Surrogate-model predictions

With ML-HSE06, we obtain for In on Ga's site next to a vacancy of N in wurtzite GaN in P63mc (remark: shallow levels aren't counted) an acceptor ionization energy (0/-1) of 3.19 eV. With ML-HSE06, we obtain for Al on Si's site next to Na on Si's site in HfSiO4 in I41/amd (remark: shallow levels aren't counted) a donor ionization energy (+1/0) of 6.38 eV. Calculations on Al on Zn's site next to Hf on In's site in InGaZnO4 in P2/m (an ordered alloy) with ML-estimated HSE06 yield a pairing energy ((Al_Zn–Hf_In) (q = +2) formed from Al_Zn (q = +1) + Hf_In (q = +1), positive = bound) of -0.19 eV. With estimated HSE06, we obtain for the S_O-Cu_i associate in rhombohedral perovskite AlLaO3 (remark: shallow levels aren't counted) an E(+8/+7) - E_VBM of 0.2 eV. Calculations on the V_In-F_i associate in InP with ML-estimated HSE06 (remark: shallow levels aren't counted) yield an E_CBM - E(-1/-2) of 0.46 eV. Calculations on antimony interstitial migration in CdTe (2+ charge state) with ML-predicted HSE06 yield a migration barrier of 0.76 eV. Calculations on zirconium-vacancy-assisted migration of zirconium-site scandium in tetragonal ZrO2 in #137 (5- charge state) with ML-predicted HSE06 yield a migration barrier of 2.86 eV. With ML-HSE06, we obtain for As on O's site next to Sc on Al's site in θ-Al2O3 in C2/m a pairing energy (Fermi energy at the conduction band edge, positive = bound) of 0.1 eV. With estimated HSE06, we obtain for the N_C-K_i associate in C in #227 (remark: shallow levels aren't counted) an E(+1/0) - E_VBM of 2.76 eV. With ML-estimated HSE06, we obtain for the Ti_B-Cu_i associate in zincblende BN (remark: shallow levels aren't counted) an E(+1/0) - E_VBM of 3.89 eV. With ML-estimated HSE06, we obtain for a vacancy of Zn next to interstitial Co in wurtzite ZnO in P63mc a pairing energy (neutral defects, positive = bound) of 5.77 eV. Calculations on the N_Se-P_Se associate in 2H-WSe2 in #194 with ML-predicted HSE06 yield a pairing energy ((N_Se–P_Se) (q = -1) formed from N_Se (q = 0) + P_Se (q = -1), positive = bound) of 0.05 eV. With surrogate HSE06, we obtain for Sb on Si's site next to interstitial Mn in diamond cubic Si in Fd-3m a pairing energy (Fermi energy at mid-gap, positive = bound) of -0.22 eV. With estimated HSE06, we obtain for I on N's site next to P on Al's site in wurtzite AlN in P63mc (remark: shallow levels aren't counted) an E(+2/0) - E_VBM of 3.66 eV. Calculations on the N_O-Se_O associate in monoclinic HfO2 in #14 with surrogate HSE06 yield a pairing energy ((N_O–Se_O) (q = +7) formed from N_O (q = +3) + Se_O (q = +4), positive = bound) of 0.36 eV. With ML-predicted HSE06, we obtain for the S_O-O_i associate in ordered Hf0.5Zr0.5O2 in #7 (chemically ordered alloy) a pairing energy ((S_O–O_i) (q = +2) formed from S_O (q = +2) + O_i (q = 0), positive = bound) of 2.71 eV. Calculations on Ca on Ga's site next to interstitial Ni in beta-Ga2O3 in C2/m with surrogate HSE06 (remark: shallow levels aren't counted) yield an acceptor ionization energy (0/-1) of 3.62 eV. With estimated r²SCAN, we obtain for N migration by the interstitial mechanism in GeO2 in P3121 (α-quartz, charge -3) a migration barrier of 1.56 eV. Calculations on the As_Ge-C_i associate in Ge with ML-HSE06 yield a pairing energy (neutral defects, positive = bound) of 0.71 eV. Calculations on tantalum interstitial migration in fluorite-type CaF2 in #225 (1+ charge state) with ML-r²SCAN yield a migration barrier of 1.81 eV. With estimated HSE06, we obtain for the C_O-Sc_Ti associate in tetragonal TiSrO3 in #140 a pairing energy (neutral defects, positive = bound) of 2.18 eV. Calculations on germanium interstitial migration in rutile SnO2 in #136 (4+ charge state) with estimated HSE06 yield a migration barrier of 0.7 eV. Calculations on silicon-vacancy-assisted migration of silicon-site nitrogen in orthorhombic NiSi in #62 with surrogate r²SCAN yield a migration barrier of 1.71 eV. With ML-estimated HSE06, we obtain for the P_Ga-H_i associate in GaP a pairing energy (Fermi energy at the valence band edge, positive = bound) of -0.35 eV.